Approximate values: calculated results with some random noise added.

With approximate HSE, the pairing energy (($\mathrm{Ge_{Ga}}$–$\mathrm{Si_{Ga}}$)$^{••}$ formed from $\mathrm{Ge_{Ga}}^{•}$ + $\mathrm{Si_{Ga}}^{•}$, positive if bound) for Ge on Ga's site next to Si on Ga's site in wurtzite GaN (P63mc) is -0.50 eV.
Based on approximate r²SCAN, the pairing energy (($\mathrm{Ti_{Hf}}$–$\mathrm{Vac_{Hf}}$)$^{×}$ formed from $\mathrm{Ti_{Hf}}^{×}$ + $\mathrm{Vac_{Hf}}^{×}$, positive if bound) for the titanium-vacancy pair (TiHf–VHf) in monoclinic HfO$_2$ (remark: the host may rearrange around Ti_Hf–v_Hf(0); Ti_Hf–v_Hf can rearrange into a lower defect; the host may rearrange around v_Hf(0)) is estimated at about -0.1 eV.
The approximate r²SCAN prediction for the pairing energy (($\mathrm{P_{Si}}$–$\mathrm{S_{Si}}$)$^{•}$ formed from $\mathrm{P_{Si}}^{•}$ + $\mathrm{S_{Si}}^{×}$, positive if bound) of the phosphorus-sulfur pair (PSi–SSi) in diamond cubic Si is about 1.2 eV.
Going by approximate HSE, the pairing energy (($\mathrm{S_{O}}$–$\mathrm{Vac_{O}}$)$^{•}$ formed from $\mathrm{S_{O}}^{×}$ + $\mathrm{Vac_{O}}^{•}$, positive if bound) for the sulfur-vacancy pair (SO–VO) in baddeleyite-type HfO$_2$ (remark: a level of S_O–v_O may be missing) should be about 0.47 eV.
Approximate HSE predicts the pairing energy (($\mathrm{Ga_{Hf}}$–$\mathrm{Y_{Hf}}$)′′ formed from $\mathrm{Ga_{Hf}}$′ + $\mathrm{Y_{Hf}}$′, positive if bound) for the gallium-yttrium pair (GaHf–YHf) in ordered Hf$_{0.5}$Zr$_{0.5}$O$_2$ (No. 7, ordered alloy structure) to be about -0.1 eV.
At the approximate HSE level, the pairing energy (Fermi energy at the valence band edge, positive if bound) for the indium-silicon pair (InGa–SiAs) in ZB GaAs (remark: In_Ga–Si_As(0) may not be converged) is 0.04 eV.
The pairing energy (($\mathrm{Cl_{O}}$–$\mathrm{H_{i}}$)′ formed from $\mathrm{Cl_{O}}^{×}$ + $\mathrm{H_{i}}$′, positive if bound) for the chlorine-hydrogen pair ($\mathrm{Cl_{O}}$–$\mathrm{H_{i}}$) in monoclinic ZrO$_2$ (No. 14), according to approximate HSE, is about 0.18 eV.
